Si0.94Sc0.06Ox glass by ML-r2SCAN with HSE06's shift (remark: a learned potential made the glass; this method failed a lab check) -> estimated Tauc gap 6.9 eV
amorphous ZrO2 with a crystalline Hf3Ti overlayer by ML-DFT (r2SCAN) (remark: a learned potential made the glass; this method failed a lab check) -> effective work function 3.6 eV
Ag (Fm-3m), dilute Ga solute by ML-DFT (r2SCAN) -> heat of solution from its element 0.0 eV
CsTaCl2F4 (P42/mcm) by ML-hybrid DFT (HSE06) -> estimated band gap 5.9 eV
Ca3B6Te6Ir6Pd10 (F-43m) by ML-DFT (r2SCAN) -> mean linear thermal expansion at 300 K 10 ppm/K
MgAg4Ca3 (P4/mmm) by ML-DFT (r2SCAN) -> plasma frequency 5.9 eV
Se0.54Sb0.24Ge0.14Hf0.08 glass by ML-r2SCAN+rVV10 (remark: a learned potential made the glass) -> density 5.4 g/cm³
Mg6AsPN2 (Imm2) by ML-r2SCAN+rVV10 -> estimated band gap 2.0 eV
monolayer GeS on a Mo (110) electrode by ML-r2SCAN+rVV10 -> unrelaxed work of separation 4.2 J/m²
YGa6/6H-SiC (000-1) by ML-DFT (r2SCAN) -> interface energy 1.4 J/m²
LiPt5Cu3(100) surface (Pmmm) by ML-DFT (r2SCAN) -> work function 4.9 eV
amorphous Li75Hf19Al6 oxide by ML-r2SCAN+rVV10 (remark: a learned potential made the glass) -> density 4.4 g/cm³
BeCuV2O7 (P2/c) by ML-DFT (r2SCAN) -> shear modulus 40 GPa
amorphous Sb28Ge16Se38Te18 by ML-r2SCAN with HSE06's shift (remark: a learned potential made the glass; this method failed a lab check) -> estimated Tauc gap 0.9 eV
amorphous La57Sn43 oxide by ML-r2SCAN+rVV10 (remark: a learned potential made the glass) -> density 6.3 g/cm³
SiNiPdWO6 (P21/c) by ML-r2SCAN+U (remark: without LO-TO splitting) -> highest zone-center phonon 1000 cm-1
β-(In0.125Ga0.875)2O3/β-AlIn0.5Ga0.5O3 heterojunction grown on β-Al0.25Ga1.75O3(001) by an ML model of a dielectric-dependent hybrid + SOC (remark: this method failed a lab check) -> hole barrier from the first layer into the second 0.0 eV
LaMgNi4 (F-43m), (110) surface by ML-RPBE -> adsorption energy of O by RPBE -1.4 eV
Na2AlBS4 (I-4) by ML-DFT (r2SCAN) -> electron effective mass 0.7 m_e
Al2Sc3Se6(001) surface (C2/m) by ML-r2SCAN+rVV10 -> work function 4.2 eV
C16H38I2N4O2 (P-1) by ML-r2SCAN+rVV10 -> hole mass 10 m_e
NbInNiAl (Pmmm) by ML-DFT (r2SCAN) -> bulk modulus 145 GPa
Al0.75Ti0.13Sr0.07Hf0.05Ox glass by ML-r2SCAN with HSE06's shift (remark: a learned potential made the glass; this method failed a lab check) -> estimated Tauc gap 4.5 eV
Ti2Co2C3(20-1) surface (C2/m) by ML-DFT (r2SCAN) -> surface energy 1.9 J/m2